Output of a DFT surrogate for possibly hypothetical materials.

Within ML-r2SCAN+rVV10 with HSE06 band edges, P4/nmm TaMoN(001) on Fm-3m BaSe(100) (remark: this method failed a lab check) is found to have an n-type SBH of 0.1 eV. LaPt2(100) grown on NbC(100) was studied in ML-r2SCAN+rVV10 (remark: this method failed a lab check), where its work of separation equals 2.2 J m⁻². Within an ML model of a dielectric-dependent hybrid with spin–orbit coupling, PbSnO3/KSbO3 on BiAl0.25Sc0.75O3(001) (remark: this method failed a lab check) is found to have a conduction band step from PbSnO3 to KSbO3 of -2.5 eV. NdHf2F11 (space group Ibam) was studied in ML-r²SCAN, where its CBM effective mass equals 2.5 m0. cubic Nb6ZrAl (space group Pm-3) was studied in ML-r²SCAN, where its B_0 equals 157 GPa. amorphous Ge19Sb12Se69 was studied in an ML model of a learned potential, where its mass density ρ_m equals 4.3 g/cm³. The (31-2) surface of Pd3Au7 (space group C2/m) was studied in ML-RPBE, where its E_ads of CO (RPBE) equals -1.1 eV. orthorhombic HfTa2Ru3 (space group Cmmm) was studied in ML-r²SCAN, where its plasma frequency equals 4.8 eV.